Surrogate-model predictions for materials that may not exist

Task: estimate the ML-r2SCAN meta-GGA result for ordered HfGe0.4Si0.6O4 in I-4, no. 82.
Answer: formation energy -3.18 eV per atom